{"formula": "Hf₂RhIrAl₄", "sg": "#38", "xc": "ML-r2SCAN meta-GGA", "atomisation energy per atom [eV/atom]": 5.83}
{"formula": "Pd2Ru", "sg": "Cmcm", "xc": "ML-r2SCAN meta-GGA", "atomisation energy per atom [eV/atom]": 4.74}